Estimates for ideal, clean interfaces

Nb₅Se₄(100)/SiGe(110) junction
functional: surrogate r2SCAN+rVV10
remark: this method failed a lab check: work of separation
work of separation: 1 J/m2

F-43m BeTe(110) on R3m InSe(0001)
functional: surrogate r2SCAN+rVV10
work of separation: 0.2 J/m2

P212121 BaSiO3(001) on I4/mcm KInTe2(110)
functional: surrogate r2SCAN+rVV10
work of separation: 0.3 J/m2

Ni₃N(0001)/LaNi₂(111) junction
functional: surrogate r2SCAN+rVV10
work of separation: 3.7 J/m2

CoGe(110)/TiN(100) junction
functional: surrogate r2SCAN+rVV10
work of separation: 2.4 J/m2

R-3m Sb2Te3(0001) on Pnma BaCu2Se2(100)
functional: surrogate r2SCAN+rVV10
work of separation: 0.6 J/m2

BAsO₄(100)/Ag₂GeO₃(001) junction
functional: surrogate r2SCAN+rVV10
work of separation: 1.6 J/m2

Hf₃Te₂(001)/InAs(100) junction
functional: surrogate r2SCAN+rVV10
remark: this method failed a lab check: work of separation
work of separation: 0.3 J/m2